Estimates from a network trained on simulations for possibly hypothetical materials.

crystal & symmetry & functional & elastic tensor component C$_{12}$ [GPa] \\
\hline
orthorhombic CoIrPd intermetallic & Immm & ML-r²SCAN & 176 \\
cubic Na$_3$AsSe$_3$ & P2$_1$3 & ML-r²SCAN+rVV10 & 14 \\